Rough figures, taken from calculations and perturbed at random.

Density functional theory with approximate HSE06 puts the energy relative to the main interface site (in place of In, in the interior of InP) for Sn in place of Ga or In at the interface of In0.5Ga0.5As on InP(001) (1.43×10¹⁴ per cm²) at 0.22 eV.
For the magnesium–lanthanum complex (Mg<sub>Hf</sub>–La<sub>Zr</sub>) in HfO<sub>4</sub>Zr (Pc, alloy in an ordered configuration) (remark: the host may rearrange around La_Zr–Mg_Hf(0); the host may rearrange around Mg_Hf(0)), the binding energy (positive if they attract) (between neutral defects) at the approximate HSE06 level of theory is about 1.0 eV.
Property: segregation energy per defect; system: the Σ19(331) GB of Ir decorated with P in interstice 1; approximate LDA (VASP, on a learned potential's structure, mesh ang: 32) value: about -2.25 eV.
Going by approximate r²SCAN, the energy relative to the main interface site (in place of Si, in the interior of Si0.5Ge0.5) for antimony substituted for germanium or silicon at the interface of Si<sub>0.5</sub>Ge<sub>0.5</sub> grown on Si(110) (1.19 x 10^14 cm^-2) (remark: the alloy is an ordered stand-in) should be 0.0 eV.
In the case of the GaP(100)–MoRh<sub>3</sub> interface (remark: this method failed its lab check), the electron barrier from approximate r2SCAN with HSE06 band edges is about 1.24 eV.
For the binding energy (positive if they attract) (Fermi level at mid-gap) for the hydrogen–antimony complex (H<sub>i</sub>–Sb<sub>Ge</sub>) in Ge, the approximate HSE06 value is 0.76 eV.
